Task: estimate the ML-r2SCAN meta-GGA result for Li in the Al matrix (T = 550 K).
Answer: grain boundary segregation free energy -0.22 eV

Task: estimate the ML-r2SCAN+rVV10 result for Ta₂Se₃(101̄) (P2₁/m) with an AlTi₄N₃(0001) (P6₃/mmc) overlayer, coincidence cell 2 (remark: this method failed a lab check).
Answer: ideal work of separation (W_sep) 2.41 J m⁻²